Machine-learning estimates, not calculations

Q: What does ML-estimated r²SCAN give for migration of the Ba_C–V_C pair in diamond-cubic carbon (4- charge state)?
A: The migration barrier is 7.88 eV.

Q: What does estimated r²SCAN give for migration of the C_As–V_As pair in zincblende gallium arsenide (neutral charge state)?
A: The migration barrier is 2.6 eV.

Q: What does estimated HSE06 give for Au on Si's site next to Pt on Si's site in diamond cubic Si [Fd-3m] (remark: shallow levels aren't counted)?
A: The Ec − ε(+/0) is 0.83 eV.

Task: estimate the ML-HSE06 result for a defect pair of an In-for-Zr substitution and a vanadium interstitial defect in monoclinic zirconia (remark: shallow levels aren't counted).
Answer: ε(2−/3−) − Ev 5.16 eV

Q: What does ML-HSE06 give for the V_Si–C_i center in zircon (ZrSiO4) (remark: shallow levels aren't counted)?
A: The ε(4+/3+) − Ev is 0.32 eV.

Task: estimate the ML-HSE06 result for the Al_Si–Ni_i center in 4H-silicon carbide.
Answer: pair binding energy (Al_Si⁻ + Ni_i²⁺ -> (Al_Si–Ni_i)⁺, positive = bound) 1.36 eV

Task: estimate the ML-estimated r²SCAN result for Mo interstitial migration in wurtzite zinc oxide (4+ charge state).
Answer: migration barrier 1.31 eV

Q: What does estimated HSE06 give for the B_In–Si_In center in bixbyite indium oxide?
A: The pair binding energy (B_In⁰ + Si_In⁺ -> (B_In–Si_In)⁺, positive = bound) is 0.52 eV.

Task: estimate the surrogate HSE06 result for the Be_Ga–Hf_In center in IGZO [P2/m, #10] (ordered mixed crystal).
Answer: pair binding energy (Be_Ga⁻ + Hf_In⁺ -> (Be_Ga–Hf_In)⁰, positive = bound) 0.4 eV

Q: What does estimated HSE06 give for the Na_Al–S_O center in alpha-alumina [R-3c, #167]?
A: The pair binding energy (Na_Al⁺ + S_O²⁺ -> (Na_Al–S_O)³⁺, positive = bound) is 4.55 eV.

Task: estimate the estimated r²SCAN result for migration of the S_F–V_F pair in orthorhombic yttrium fluoride (neutral charge state).
Answer: migration barrier 1.19 eV

Q: What does estimated HSE06 give for As interstitial migration in wurtzite aluminum nitride (1+ charge state)?
A: The migration barrier is 1.18 eV.

Q: What does ML-HSE06 give for the Cd_Ga–N_i center in alpha-gallium nitride?
A: The pair binding energy (Cd_Ga⁻ + N_i⁰ -> (Cd_Ga–N_i)⁻, positive = bound) is 0.18 eV.

Task: estimate the ML-HSE06 result for Ni on Hf's site next to interstitial H in monoclinic HfO2 [P21/c].
Answer: pair binding energy (neutral defects, positive = bound) 4.75 eV

Task: estimate the estimated HSE06 result for Cu on B's site next to Se on As's site in cubic BAs [F-43m].
Answer: pair binding energy (Cu_B⁰ + Se_As⁺ -> (Cu_B–Se_As)⁺, positive = bound) 0.81 eV

Q: What does ML-HSE06 give for the H_i–O_i center in CuAu-type InGaAs2 (ordered mixed crystal)?
A: The pair binding energy (neutral defects, positive = bound) is 0.37 eV.

Task: estimate the estimated r²SCAN result for Mo interstitial migration in tetragonal strontium titanate (3+ charge state).
Answer: migration barrier 2.11 eV

Task: estimate the surrogate HSE06 result for the Mn_Zr–V_Hf center in HZO [Pc, #7] (ordered mixed crystal) (remark: shallow levels aren't counted).
Answer: ε(+/0) − Ev 1.08 eV

Q: What does ML-predicted HSE06 give for the Mg_Si–V_O center in hafnon (hafnium silicate)?
A: The pair binding energy (Mg_Si²⁻ + V_O²⁺ -> (Mg_Si–V_O)⁰, positive = bound) is 3.01 eV.

Q: What does ML-HSE06 give for C on Te's site next to interstitial O in ZnTe [F-43m] (remark: shallow levels aren't counted)?
A: The ε(−/2−) − Ev is 0.88 eV.

Q: What does ML-estimated r²SCAN give for N interstitial migration in rhombohedral lithium tantalate (1+ charge state)?
A: The migration barrier is 1.19 eV.

Task: estimate the ML-estimated HSE06 result for the Hf_Zn–La_Zn center in zincblende zinc selenide [F-43m, #216].
Answer: pair binding energy (Hf_Zn⁰ + La_Zn⁺ -> (Hf_Zn–La_Zn)⁺, positive = bound) 0.2 eV

Q: What does estimated HSE06 give for N on Ge's site next to P on Ge's site in zinc-blende SiGe [F-43m] (an ordered alloy)?
A: The pair binding energy (N_Ge⁺ + P_Ge⁺ -> (N_Ge–P_Ge)²⁺, positive = bound) is -0.21 eV.

Q: What does ML-predicted r²SCAN give for migration of the I_O–V_O pair in anatase titanium dioxide (1+ charge state)?
A: The migration barrier is 2.88 eV.